Machine-learning estimates, not calculations

At the ML-predicted hybrid DFT (HSE06) level, substitutional S on the Si site neighboring substitutional B on the Si site in zinc-blende SiGe (chemically ordered alloy) (remark: shallow levels aren't counted) shows a transition level ε(+/0) measured from the VBM of 0.68 eV.

According to ML-predicted hybrid DFT (HSE06), a Ga vacancy neighboring substitutional As on the Sb site in GaSb (remark: shallow levels aren't counted) has a transition level ε(2-/3-) measured from the VBM of 0.48 eV.